Learned estimates of DFT results for real and hypothetical materials (not first-principles results):

We ran ML-r²SCAN+rVV10 with HSE06 band edges on Si₂N₂O(100) (Cmc2₁) grown on ZnGeN₂(010) (Pna2₁) and found that its valence band offset (film relative to the substrate) is -0.50 eV.
We ran ML-r²SCAN with HSE06 band edges on interstitial O in Hf7RuO16 [P1] (in the growth that favours it most) (remark: further charges may be stable) and found that its midgap formation energy is 1.99 eV.
We ran ML-r2SCAN on monoclinic Al₂Sn₂O₇ [P2₁/c] and found that its electronic contribution to the dielectric constant from r2SCAN is 3.37.
We ran ML-r²SCAN with HSE06 band edges on antisite potassium on the copper sublattice in orthorhombic KTb₂CuSe₄ [Cmcm] (remark: further charges may be stable; 4f levels left out) and found that its (+1/0) defect level above the top of the valence band is 0.21 eV.
When the HfH₂(101) (I4/mmm)/AgInSe₂(110) (I4̄2d) interface is calculated with ML-r²SCAN+rVV10 with HSE06 band edges (remark: this method failed a lab check), the ΦBn is -0.34 eV.
When C8H12F6N3As [P-1] is calculated with ML-r²SCAN+rVV10, the predicted band gap is 3.79 eV.
When an aluminum vacancy defect in orthorhombic KAlS₂ [Ibam] is calculated with ML-HSE06 (remark: further charges may be stable), the (0/-1) defect level above the top of the valence band is 1.65 eV.
When TmSc3O6 [Pcca] is calculated with ML-r2SCAN (remark: 4f levels left out), the predicted band gap is 4.28 eV.
When the amorphous SiO₂/HfO₂ interface modified by an oxide layer of 75 at.% Mo and 25 at.% Bi on a cation basis is calculated with ML-r2SCAN (remark: a learned potential made the glass; this method failed a lab check; the HfO2 is largely crystalline), the Vth change is -0.406 V.
When the AuIn₂(111)/InSe monolayer contact is calculated with ML-r²SCAN+rVV10 with HSE06 band edges (remark: this method failed a lab check), the ΦBn is 0.20 eV.
When tetragonal In₂Cd₃BeAl₂Te₈ [P4̄] is calculated with ML-r²SCAN+rVV10, the predicted band gap is 0.98 eV.
We ran ML-r²SCAN+rVV10 on amorphous Ge67Zn33 oxide (remark: a learned potential made the glass) and found that its energy of formation from the elements is -1.69 eV/atom.
When amorphous Zn65Si35 oxynitride with 38% N is calculated with ML-r²SCAN+rVV10 (remark: a learned potential made the glass), the energy of formation from the elements is -1.56 eV/atom.
When Mn2CuB2 [P4/mbm] is calculated with ML-r2SCAN, the ρ(300 K) is 29.6 micro-ohm cm.
When tetragonal Ba₁₀PbRu₄O₂₀ [I4/mmm] is calculated with ML-r²SCAN+U, the predicted band gap is 0.00 eV.
When the NbAs(001) (I4₁md)/BeS(110) (F4̄3m) interface is calculated with ML-r²SCAN+rVV10 with HSE06 band edges (remark: this method failed a lab check), the ΦBn is 1.57 eV.
We ran ML-PBEsol on tetragonal Ac₂CoSe₂ (110) [I4/mmm] and found that its specific surface energy is 0.57 J m-2.
When trigonal UH₂Ge₂ [P3̄m1] is calculated with ML-r2SCAN, the enthalpy of formation is -0.27 eV/atom.
We ran ML-HSE06 with spin–orbit coupling on the InGaAs (In fraction 0.8125)–ZnTe heterointerface (substrate: In₀.₅Al₀.₅Sb(001)) (remark: this method failed a lab check) and found that its conduction band offset (second layer relative to the first layer) is 1.51 eV.
We ran ML-r²SCAN with HSE06 band edges on CuGa₂ on top of ZnTe(001) (remark: this method failed a lab check) and found that its ΦBn is 1.09 eV.
When a cobalt substitutional on magnesium in orthorhombic Mg₂SnSe₄ [Pnma] is calculated with an ML model of the study of a defect (r²SCAN, against HSE06's band edges, with one trapped carrier's self-interaction removed) (remark: further charges may be stable), the energy of formation of the defect with the Fermi energy at the gap centre, in the growth limit that favours it is 0.38 eV.
We ran ML-r2SCAN on a-Si₀.₆₇Sc₀.₂₈Ti₀.₀₅O₁.₅₄N₀.₂₁ (remark: a learned potential made the glass) and found that its form. energy is -2.87 eV/atom.
We ran ML-r2SCAN on monoclinic LiAl₂Ge₆HO₁₂ [P2₁] (remark: without LO-TO splitting) and found that its highest phonon wavenumber at q = 0 (without LO–TO splitting) is 2030 cm^-1.
We ran ML-r2SCAN on monoclinic CdGaF₅ (102̄) [C2/c] and found that its specific surface energy is 0.47 J m-2.